Surrogate-model predictions for materials that may not exist (not simulated directly).

ML-r2SCAN+rVV10 predicts that TlPbClBr<sub>2</sub> (Cm) has an electron effective mass m* of 0.49 m0.
ML-DFT (r2SCAN) predicts that YAuO3 (Pbcm) has an electron effective mass m* of 2.8 m0.